Output of a DFT surrogate for known or invented materials

Calculations on HfMg4N6 (Cmcm) with ML-HSE06 yield a predicted band gap of 1.66 eV. With ML-GW (G₀W₀@HSE06), we obtain for monoclinic Ba₂Zn₂Bi₆Te₁₂Se (P2, no. 3) a predicted band gap of 1.05 eV. With ML-HSE06, we obtain for trigonal LuCuTe₂ (P3m1, no. 156) a predicted band gap of 1.22 eV. With ML-HSE06, we obtain for monoclinic CsKReS₄ (P2₁/m, no. 11) a predicted band gap of 0.41 eV. Calculations on BiIn2Te4 (I4/m) with ML-HSE06 yield a predicted band gap of 1.28 eV. Calculations on rhombohedral HgCdSn₂O₆ (R3, no. 146) with ML-HSE06 yield a predicted band gap of 1.81 eV. Calculations on triclinic K₁₁La₈Ta₁₂O₄₇(OH) (P1, no. 1) with ML-HSE06 yield a predicted band gap of 4.76 eV. Calculations on monoclinic AlSbW₂O₈ (P2/c, no. 13) with ML-HSE06 yield a predicted band gap of 2.07 eV. With ML-HSE06, we obtain for monoclinic C₄H₇SbRh₂N₂O₂ (P2₁/c, no. 14) a predicted band gap of 2.27 eV. Calculations on orthorhombic Pb₅MnS₂O₁₁ (Cmcm, no. 63) with ML-HSE06 yield a predicted band gap of 3.59 eV. With ML-HSE06, we obtain for triclinic C₁₀H₁₄N₂O₃ (P1̄, no. 2) a predicted band gap of 4.07 eV. Calculations on Cs14Ta7Be2PoTe22 (P-1) with ML-HSE06 yield a predicted band gap of 1.00 eV. With ML-HSE06, we obtain for KNaHgSiS4 (I-4) a predicted band gap of 2.94 eV. With ML-HSE06, we obtain for SnHC4 (F-43m) a predicted band gap of 2.49 eV. With ML-HSE06, we obtain for CdFe2Te4 (Pc) a predicted band gap of 1.30 eV. With ML-HSE06, we obtain for rhombohedral CdIn₁₅O₂₄ (R3̄, no. 148) a predicted band gap of 0.00 eV. Calculations on tetragonal STaO₄ (I4₁md, no. 109) with ML-HSE06 yield a predicted band gap of 2.39 eV. Calculations on trigonal KYZr₂Te₆ (P3̄1m, no. 162) with ML-HSE06 with spin-orbit coupling yield a predicted band gap of 0.77 eV. Calculations on arcanite (K₂SO₄) with ML-HSE06 yield a predicted band gap of 7.46 eV. Calculations on hexagonal Sc₆IrI₁₀ (P6̄2c, no. 190) with ML-HSE06 yield a predicted band gap of 0.40 eV. With ML-DD-r²SCANH with spin-orbit coupling, we obtain for tetragonal NaAlSe₂ (I4/mcm, no. 140) a predicted band gap of 4.03 eV. Calculations on monoclinic GaAl₇Sb₈ (C2, no. 5) with ML-HSE06 with spin-orbit coupling yield a predicted band gap of 1.34 eV. Calculations on tetragonal Sr₂LaIr₂O₇ (I4/mmm, no. 139) with ML-HSE06 yield a predicted band gap of 0.00 eV. With ML-HSE06, we obtain for tetragonal Fr₂CrH₄ (I4/mmm, no. 139) a predicted band gap of 0.14 eV. With ML-HSE06, we obtain for rhombohedral Rb₂CsMnH₆ (R3̄, no. 148) a predicted band gap of 1.97 eV. With ML-HSE06, we obtain for trigonal Rb₂LaTh₅O₁₁N (P3̄m1, no. 164) a predicted band gap of 3.55 eV. With ML-HSE06, we obtain for rhombohedral NaCu₂TaS₄ (R3̄, no. 148) a predicted band gap of 2.98 eV. Calculations on triclinic Rb₆Mn₃Cr₂O₁₅ (P1̄, no. 2) with ML-HSE06 yield a predicted band gap of 3.13 eV. With ML-HSE06, we obtain for Ir12PdRh3 (Im-3m) a predicted band gap of 0.00 eV. Calculations on CsRbAgAs (Pmn21) with ML-DD-r²SCANH with spin-orbit coupling yield a predicted band gap of 1.88 eV. With ML-HSE06, we obtain for trigonal LuMg₂ScH₃N₃ (P3m1, no. 156) a predicted band gap of 2.71 eV. Calculations on triclinic Cu₃WSe₅ (P1̄, no. 2) with ML-HSE06 yield a predicted band gap of 0.00 eV.